Estimates, from a fitted model

ML-estimated band gap [electron volts]:
Br₄Pt is 1.27
Rb₀.₀₈Na₂.₉₂MoO₄F is 4.74
Ca₃InP₃ is 1.54
HfHgN₂ is 1.99
SbS₀.₉₆O₀.₀₄I is 1.90
O₄Sm₄Te₃ is 1.46
Sr3.92Ba0.08NaSb3O12 is 4.16
Ir₂S₂.₈Se₀.₂ is 1.05
BO0.03N0.97 is 5.93
In₂S₂Te is 1.98
AlCr2SbTe5 is 0.38
In₀.₄Yb₁.₆O₃ is 4.34
orthorhombic P₁.₉Yb₀.₁O₅ (#59) is 4.45
Se₀.₃Te₀.₇ is 0.71
Ba₆Ge₆H₁₂O₂₄ is 5.35
Br₁₇CsPb₂Rb₆Tb₂ is 3.38
Ba2La4H2O9 is 4.83
CsI₂Rb is 5.75
Ba₂N₃Nb is 2.27
CdGeHgS₄ is 2.48
Tl₀.₁₃₅Cu₀.₀₄₅HfSe₂ is 0.88
Ag₂In₄Te₇ is 0.84
KO₆ScTe₂ is 4.06
Sc₀.₃₁Al₀.₆₉N is 4.69
CrFeSb2O6 is 1.71
BaAl0.5Ga0.5I5O15 is 4.07
Cd0.1Fe0.9CO3 is 3.38
Br₆Cs₂Mn is 2.16
Pb0.95Bi0.05Te0.45Se0.35S0.2 is 0.28
KHgP is 0.47
MnV₀.₆P₁.₄O₆ is 2.22
cubic Cu₀.₈₅Ni₁.₁₅O (#224) is 1.49